{"formula": "Cu", "sg": "Fm-3m", "case": "dilute Nb solute", "xc": "ML-r²SCAN", "heat of solution from its element [eV]": 1.3}
{"formula": "Al2Cd4B4TeO12", "sg": "I-43m", "case": "(100) surface, from the bulk band edges", "xc": "ML-HSE", "ionization potential [eV]": 8.0}
{"formula": "Ta5NaK4O15", "sg": "Pm", "xc": "ML-r²SCANh", "remark": "without LO-TO splitting", "highest zone-center phonon frequency [cm⁻¹]": 928}
{"formula": "(010) Ta35MnN18 surface", "sg": "Cm", "xc": "ML-r²SCAN", "work function [eV]": 4.2}
{"formula": "Zn2MgSe3", "sg": "Cmc2_1", "case": "vacancy-mediated Se self-diffusion, ion charge: -2, path: the easiest", "xc": "ML-HSE06 on a learned potential's paths", "migration barrier [eV]": 1.3}
{"formula": "(201) Fe5NbHf2B2 surface", "sg": "P4/mbm", "xc": "ML-r²SCAN", "surface energy [J/m²]": 2.9}
{"formula": "barium molybdate(VI) (BaMoO4)", "sg": "P-6", "case": "(10-12)-oriented surface, from the bulk band edges", "xc": "ML-r²SCAN", "ionization potential [eV]": 7.4}
{"formula": "BiBaS3", "sg": "P2_1/c", "xc": "ML-r²SCAN+rVV10", "remark": "without LO-TO splitting", "highest zone-center phonon frequency [cm⁻¹]": 387}